Surrogate-model predictions

compound & space group & system & theory & remark & (-5/-6) thermodynamic transition level above the valence band edge [eV] \\
\hline
o-hafnium(IV) oxide & No. 29 & Re-Sc pair (ReHf–ScHf) & estimated HSE & shallow levels aren't counted & 5.77 \\